{"compound": "CsPbGaF6", "space_group": "P312", "method": "ML-r2SCAN", "remark": "without LO-TO splitting", "highest optical phonon frequency at Γ [cm-1]": 497}
{"compound": "Ba4HfSb4", "space_group": "P-43n", "system": "temperature: 300", "method": "ML-r²SCAN+rVV10", "lattice contribution to the thermal conductivity at 300 K (directional average, single isotope per element, r2SCAN + BTE) [W/(m·K)]": 1.09}
{"compound": "LiBe11NbO13", "space_group": "P3m1", "system": "(01-12) surface plane", "method": "ML-r2SCAN", "VBM depth below vacuum [eV]": 3.25}
{"compound": "C9H13N5O3", "space_group": "P-1", "method": "ML-r²SCAN+rVV10", "shear modulus μ [GPa]": 6.6}